A fitted model's guesses for known or invented materials

At the ML-HSE level, interstitial Sb in GaAl4Sb5 (Imm2) (remark: further charges may be stable) shows a (+1/0) CTL above the VBM of 0.56 eV.
According to ML-r²SCAN, MgU4CuPb2O16 (P-421c) has an electron effective mass of 26.6 m_0.